Estimates, from a fitted model

# ML-estimated linear thermal expansion coefficient [×10⁻⁶ K⁻¹]; ML-estimated Youngs modulus [GPa]
IN 43.2 16.3
Al$_{4}$PtC$_{4}$ 6.1 265
Sr3ErRhS6 (R-3c) 13.7 90
Na$_{2.95}$Co$_{2}$Ag$_{0.05}$SbO$_{6}$ 16.4 130
S2MoO7 24.0 29.2
NiHg$_{4}$Te$_{2}$PdO$_{9}$ 15.4 56
BiO$_{6}$ 22.9 41.2
CsGd(WO$_{4}$)$_{2}$ 12.1 88
Zn$_{2}$Sb$_{0.95}$Bi$_{0.05}$ 18.9 46.9
KY(MoO$_{4}$)$_{2}$ 14.3 67
Mn$_{2}$GeO$_{5}$ 7.3 162
trigonal GdVWO$_{6}$ (P-31c, no. 163) 7.5 168
MnFeScO₅ 8.3 212
TiSiO4 4.9 241
BiFeS 14.4 122
SrGa2GeS6 10.8 60
SrCoSiO$_{4}$ 10.6 117
Mn$_{4}$Ge$_{7}$ 18.1 145
Ti$_{3}$GeSi$_{2}$ 10.1 237
RbBI$_{4}$ 38.9 10.6
V5AgB2 8.2 281
Hf$_{2}$SSi 8.8 209
Co2.01SiH0.25O4.43F1.75 9.2 135
strontium hexafluorozirconate (SrZrF$_{6}$) 7.5 57